Rough figures, taken from calculations and perturbed at random

cubic Y2O3 (Ia-3), N on O's site next to a vacancy of Y / approximate HSE06 (remark: N_O–v_Y(-4) may not be converged) / transition level above valence band (-3/-4) 4.04 eV
GaN, C(N)–Zn(Ga) complex / approximate HSE06 / binding energy (positive if they attract) (between neutral defects) 1.17 eV
ZnSe, cadmium–vacancy pair moving on the zinc sublattice, 2- charge state / approximate HSE06 / migration barrier (in all three dimensions) 1.98 eV
α-Al2O3 (R-3c), Ca on Al's site next to Y on Al's site / approximate HSE06 / transition level below conduction band (0/-1) 6.93 eV
cubic BAs (F-43m, #216), V(As)–V(B) complex / approximate HSE06 (remark: v_As–v_B can rearrange into a lower defect; v_As(+1) can rearrange into a lower defect) / binding energy (positive if they attract) (v_As(+1) + v_B(-1) → v_As–v_B(0)) 2.89 eV
β-Ga2O3, N(O)–H(i) complex / approximate HSE06 / binding energy (positive if they attract) (N_O(+1) + H_i(+1) → N_O–H_i(+2)) -0.28 eV
monoclinic ZrO2 (P2_1/c, #14), Ca(Zr)–Cl(O) complex / approximate HSE06 (remark: the host may rearrange around Ca_Zr–Cl_O(+3); Ca_Zr–Cl_O(+3) may not be converged; the host may rearrange around Ca_Zr(0); the host may rearrange around Cl_O(+3)) / binding energy (positive if they attract) (Ca_Zr(0) + Cl_O(+3) → Ca_Zr–Cl_O(+3)) 1.15 eV
diamond-cubic Ge (Fd-3m), Si on Ge's site next to interstitial Li / approximate HSE06 / binding energy (positive if they attract) (Si_Ge(0) + Li_i(+1) → Si_Ge–Li_i(+1)) 0.07 eV
cubic CaF2, Y(Ca)–V(Ca) complex / approximate HSE06 / binding energy (positive if they attract) (Y_Ca(+1) + v_Ca(-1) → Y_Ca–v_Ca(0)) 0.8 eV
o-HfO2 (Pca2_1, #29), Mg(Hf)–N(O) complex / approximate HSE06 (remark: Mg_Hf–N_O(-1) has rearranged away from the named sites; the host may rearrange around Mg_Hf–N_O(-1)) / transition level above valence band (-1/-3) 3 eV
bulk 2H-WS2, P(i) migration, 1- charge state / approximate HSE06 / migration barrier (within the (0 0 1) plane) 2.55 eV
molybdenite (MoS2) (P6_3/mmc, #194), N(S)–O(S) complex / approximate HSE06 (remark: N_S–O_S(0) has its parts in two layers) / binding energy (positive if they attract) (N_S(0) + O_S(0) → N_S–O_S(0)) -0.19 eV
alpha-quartz SiO2, Al(Si)–Mg(Si) complex / approximate HSE06 (remark: Al_Si–Mg_Si(-3) may not be converged) / transition level above valence band (-2/-3) 5.63 eV
cubic BN, C(B)–C(B) complex / approximate HSE06 / binding energy (positive if they attract) (between neutral defects) 2.36 eV
ZnO, aluminum–vacancy pair moving on the zinc sublattice, 1- charge state / approximate r²SCAN / migration barrier (within the (0 0 1) plane) 1.73 eV
bixbyite In2O3, chlorine–vacancy pair moving on the oxygen sublattice, 3+ charge state / approximate r²SCAN / migration barrier (in all three dimensions) 1.84 eV
ordered Hf0.5Zr0.5O2 (Pc, #7), C(O)–N(O) complex, long-range-ordered alloy / approximate HSE06 (remark: a level of C_O–N_O may be missing) / transition level below conduction band (+1/0) 1.96 eV
HfSiO4 (I41/amd), interstitial H next to interstitial H / approximate HSE06 / transition level above valence band (0/-2) 5.25 eV
Cu2O (Pn-3m, #224), Zn(Cu)–Zn(Cu) complex / approximate HSE06 (remark: the host may rearrange around Zn_Cu–Zn_Cu(-1)) / transition level above valence band (0/-1) 1.81 eV
alpha-quartz GeO2, Mg(Ge) defect / approximate HSE06 / transition level above valence band (-1/-2) 2.15 eV
GaP, V(Ga)–H(i) complex / approximate HSE06 / transition level below conduction band (0/-1) 1.62 eV
4H-SiC (P63mc), Sc on Si's site next to a vacancy of Si / approximate HSE06 (remark: Sc_Si–v_Si(-2) can rearrange into a lower defect; Sc_Si–v_Si(-3) can rearrange into a lower defect; Sc_Si–v_Si can rearrange into a lower defect) / transition level above valence band (-2/-3) 2.62 eV
α-SnO (P4/nmm), interstitial H / approximate HSE06 (remark: at or just beyond a band edge in HSE06) / transition level above valence band (+1/-1) 0.68 eV
hexagonal La2O3 (P-3m1, #164), Hf(La)–V(La) complex / approximate HSE06 / transition level above valence band (-2/-3) 5.26 eV